compound & symmetry & theory & permittivity at 633 nm (ε2) \\
\hline
monoclinic Mn5Cr2N2 & C2/m, No. 12 & ML-r2SCAN meta-GGA & 18.8 \\